However they are worded, all statements below give machine-learned estimates of the named method's results, not calculations or measurements. Some random noise has been added.

In this work, the relaxed separation work (lower of the values for leaving the impurity on the film or on the substrate) for Pt(001) on La2SiO5(100) with F at 1/4 monolayer coverage between them (remark: not checked against measurements) at the ML-DFT-r2SCAN level is about 0.6 J m⁻².
The relaxed work of separation obtained with ML-DFT-r2SCAN for a film of Pb(111) on MoSi2(001) with 4.9 Ti atoms per square nanometre at the interface (remark: not checked against measurements) is 1.5 J m⁻².
Estimated impurity-modified work of separation for corundum-type Al2O3(0001) coated with In(101), with 3.8e14 Cl atoms per square centimetre at the boundary (remark: not checked against measurements) (ML-DFT-r2SCAN): 0.9 J m⁻².
If you need the work of separation (relaxed, with the impurity staying on whichever surface gives the lower energy) for the Co(0001)/CaF2(111) stack with F at 7.9 atoms per nm² between the layers (remark: not checked against measurements), ML-DFT-r2SCAN gives 0.22 J m⁻².
According to ML-DFT-r2SCAN, the relaxed separation work for the interface between Co(0001) and TiN(110) containing S at a coverage of 0.33 ML (remark: not checked against measurements) equals 1.73 J m⁻².
This section concerns the Al(111)/MgF2(110) interface after the addition of 10.1 atoms of S per square nanometre (remark: not checked against measurements), whose interfacial work of separation (both surfaces relaxed, impurity retained by the one that binds it more strongly) in ML-DFT-r2SCAN is about 0.3 J m⁻².
The entry for a layer of Ni(111) on a substrate of SnO2(110) with 8.2e14 Al atoms per square centimetre sandwiched between them (remark: not checked against measurements) records the ML-DFT-r2SCAN interfacial work of separation (both surfaces relaxed, impurity retained by the one that binds it more strongly) as 2.8 J m⁻².
The ML-r²SCAN+rVV10 functional places the relaxed adhesion energy (work per area to split the interface, minimized over which surface keeps the impurity) for Pd(001) bonded to W2C(111) with 1/3 ML of C in between (remark: this method has passed no lab check, and failed one on pairs that react) at 3.4 J m⁻².
[ML-r²SCAN+rVV10] The relaxed adhesion energy (work per area to split the interface, minimized over which surface keeps the impurity) for Al3Sc(111) on Zr-terminated ZrB2(0001) with P at a coverage of 0.38 ML between them (remark: this method has passed no lab check, and failed one on pairs that react) is 2.3 J m⁻².
According to ML-DFT-r2SCAN, the work of separation (relaxed separated slabs minus the joined interface, per unit area, with the impurity on its preferred side) for a layer of NiAl(110) on a substrate of V2C(111) with F at 0.18 monolayer coverage sandwiched between them (remark: not checked against measurements) equals 1.32 J m⁻².
ML-r²SCAN+rVV10 | a layer of Cr(110) on a substrate of Ta-terminated tungsten carbide-type TaN(0001) with 0.58 ML of H sandwiched between them (remark: this method has passed no lab check, and failed one on pairs that react) | relaxed film-substrate work of separation | 3.8 J m⁻²
Within ML-r²SCAN+rVV10, the relaxed interfacial work of separation for Sn(100) deposited over 10.1 Cl atoms per square nanometre on ZrSiO4(100) (remark: this method failed a lab check: a work of adhesion's change between two substrates) comes to about 0.5 J m⁻².
In this work, the work of adhesion (energy per area to part the interface into relaxed surfaces, leaving the impurity where the energy is lower) for W(110) on TiC(110) with 1.4e15 H atoms per square centimetre where the two meet (remark: not checked against measurements) at the ML-DFT-r2SCAN level is 2.69 J m⁻².
What does ML-r²SCAN+rVV10 give for the relaxed separation work of the interface between Sn(100) and V-terminated V2AlC(0001) containing 10.4 C atoms per square nanometre (remark: this method has passed no lab check, and failed one on pairs that react)? 1.72 J m⁻².
